Compound & Space group & Method & e⁻ polaron binding energy [meV] \\
\hline
Mg2OS & Cm & ML-r²SCAN & 78 \\
TaGaCa2O6 & I4/m & ML-r²SCAN & 293 \\
K2ThCl8 & C2/m & ML-r²SCAN+rVV10 and r²SCAN & 192 \\
RaCa6O17P4 & R-3m & ML-r²SCAN & 174 \\